Formula & Theory & Remark & Result \\
\hline
a-Co–Ca–B (81 at.% Co, 11 at.% Ca and 8 at.% B) & ML-r2SCAN & a learned potential made the glass; the modulus is about 15% above a fully relaxed glass's & Young's modulus 106 GPa \\
amorphous Zn0.6Ho0.4O1.2 on monolayer MoSe2 & ML-r2SCAN with hybrid band edges & a learned potential made the glass; this method failed a lab check; 4f levels left out & electron barrier 1.34 eV \\
P3121 Te(10-10) on R-3 BaSnF6(10-10) & ML-r2SCAN+rVV10 with HSE06 band edges & - & valence offset (film less substrate) 6.25 eV \\
melt-quenched amorphous PbBiTeWO$_{x}$ (Pb:Bi:Te:W = 60:19:12:9) & ML-r2SCAN with HSE06's shift & a learned potential made the glass; this method failed a lab check & estimated Tauc gap 3.03 eV \\